Machine-learning estimates, not calculations

Compound; Space group; Case; Functional; Result
wurtzite AlN; -; Mn substituting for Al next to a Cl interstitial; ML-HSE06; energy released by the reaction Mn_Al(-1) + Cl_i(+1) → Mn_Al–Cl_i(0) 1.41 eV
bixbyite Y2O3; -; indium in place of one yttrium atom paired with a vacancy on the yttrium site; ML-estimated HSE06; pair binding energy (In_Y(0) + v_Y(-3) → In_Y–v_Y(-3)) 0.14 eV
Hf0.5Zr0.5O2 in hafnia's polar orthorhombic form, with Hf and Zr in alternate (001) planes; -; Li_Hf-Zn_Zr pair; surrogate HSE06; binding energy in the neutral charge state 1.29 eV
monoclinic ZrO2; -; one Cl atom in place of a host O atom adjacent to Te at a site normally held by O; surrogate HSE06; binding energy (positive if they attract) (Fermi level at the host's own trapped hole's level) -0.98 eV
low quartz (SiO2); -; defect pair of N at the O position and interstitial vanadium; ML-HSE06; binding energy (positive if they attract) (N_O(-1) + vanadium_i(+1) → N_O–vanadium_i(0)) 2.09 eV
silicon; -; nearest-neighbor pair of a Na atom at an interstitial site and a Mn interstitial; ML-estimated HSE06; binding energy of the +1 complex 0.26 eV
wurtzite ZnO; P63mc; one B atom in place of a host Zn atom and a single Mg atom replacing Zn side by side; ML-predicted HSE06; complex binding energy for total charge +1 0.04 eV
3C-SiC; -; N on the Si site paired with an extra, interstitial Li atom; surrogate HSE06; binding energy of the pair in charge state +1 0.71 eV
wurtzite GaN; -; vacant N site beside an Y_Ga substitution; surrogate HSE06; binding energy (positive if they attract) (Y_Ga(0) + v_N(0) → Y_Ga–v_N(0)) 0.85 eV
zinc-blende GaAs; -; complex of oxygen replacing an arsenic atom and interstitial copper; ML-estimated HSE06; binding energy (positive if they attract) (O_As(-1) + Cu_i(+1) → O_As–Cu_i(0)) 1.06 eV
rutile GeO2; -; first-neighbour pair formed by Be at an interstitial site and substitutional Hf on the Ge site; estimated HSE06; fixed-charge binding energy for Hf_Ge(0) + Be_i(+2) → Hf_Ge–Be_i(+2) 0.16 eV
rutile TiO2; -; nearest-neighbor pair of Li replacing a Ti atom and Ga replacing a Ti atom; surrogate HSE06; E_B (neutral) 0.66 eV